Q: What does ML-r2SCAN with HSE06 band edges give for a film of Hf<sub>2</sub>Ni on c-BN(110) (remark: this method failed a lab check)?
A: The n-type barrier height is 3.25 eV.